Estimated by a model fitted to DFT

| compound | theory | remark | work of separation [J/m²] |
|---|---|---|---|
| Ti3Ge (110) (I-4)/YRh2 (100) (Fd-3m) stack | ML-predicted r2SCAN+rVV10 | - | 3.69 |
| PtSe2 (0001) (P-3m1)/YPt2 (111) (Fd-3m) stack | ML-predicted r2SCAN+rVV10 | - | 1.96 |
| ZnSe (110) (F-43m)/CaZrO3 (010) (Pnma) stack | ML-predicted r2SCAN+rVV10 | - | 0.9 |
| AlB2 (10-11) (P6/mmm)/ZrSi2 (021) (Cmcm) stack | ML-predicted r2SCAN+rVV10 | - | 2.12 |
| Ag3Sn (100) (Pmmn)/Ag (100) (Fm-3m) stack | ML-predicted r2SCAN+rVV10 | - | 1.96 |
| Pm-3m KZnF3(100) on Fm-3m LiCl(100) | ML-predicted r2SCAN+rVV10 | - | 0.52 |
| Fm-3m PaAs(100) on Pm-3m AuZn(110) | ML-predicted r2SCAN+rVV10 | - | 1.72 |
| BaSiF6 (10-10) (R-3m)/TeO3 (01-12) (R-3c) stack | ML-predicted r2SCAN+rVV10 | - | 0.64 |
| IrSi (011) (Pnma)/CaHBr (001) (P4/nmm) stack | ML-predicted r2SCAN+rVV10 | this method failed a lab check: work of separation | 0.29 |
| Pm-3n V3Si(110) on P63mc CdS(11-20) | ML-predicted r2SCAN+rVV10 | this method failed a lab check: work of separation | 2.7 |
| Fm-3m NdTe(100) on Fm-3m TbTe(100) | ML-predicted r2SCAN+rVV10 | - | 1.13 |
| Pd (111) (Fm-3m)/Rb2PbCl6 (110) (Fm-3m) stack | ML-predicted r2SCAN+rVV10 | this method failed a lab check: work of separation | 1.25 |
| Mg(0001) on Ti2N(101) (anti-rutile structure) | ML-predicted r2SCAN+rVV10 | this method has passed no lab check, and failed one on pairs that react | 2.07 |
| R-3m CuInO2(01-12) on P42/mnm MgF2(110) | ML-predicted r2SCAN+rVV10 | - | 0.56 |
| TaAs2 (10-1) (C2/m)/Rb2O (100) (Fm-3m) stack | ML-predicted r2SCAN+rVV10 | this method failed a lab check: work of separation | 0.59 |
| Hf2Ge (112) (I4/mcm)/YAg (110) (Pm-3m) stack | ML-predicted r2SCAN+rVV10 | - | 2.79 |
| IrO2 (101) (P4_2/mnm)/GaP (100) (F-43m) stack | ML-predicted r2SCAN+rVV10 | this method failed a lab check: work of separation | 2.2 |
| Ba3In2O6 (001) (I4/mmm)/CdSnAs2 (100) (I-42d) stack | ML-predicted r2SCAN+rVV10 | - | 0.66 |
| Al (111) (Fm-3m)/ZrRh3 (111) (Pm-3m) stack | ML-predicted r2SCAN+rVV10 | - | 4.76 |
| ZrRh3 (111) (Pm-3m)/Al5C3N (0001) (P6_3/mmc) stack | ML-predicted r2SCAN+rVV10 | this method failed a lab check: work of separation | 2.46 |
| AuSn4 (001) (Ccce)/SiSe2 (100) (Ibam) stack | ML-predicted r2SCAN+rVV10 | this method failed a lab check: work of separation | 0.24 |
| AgBr (100) (Fm-3m)/MgSiAs2 (001) (I-42d) stack | ML-predicted r2SCAN+rVV10 | - | 0.77 |
| NbB (010) (Cmcm)/La (0001) (P6_3/mmc) stack | ML-predicted r2SCAN+rVV10 | - | 3.07 |
| CrO2 (100) (P4_2/mnm)/ScPO4 (100) (I4_1/amd) stack | ML-predicted r2SCAN+rVV10 | this method failed a lab check: work of separation | 0.68 |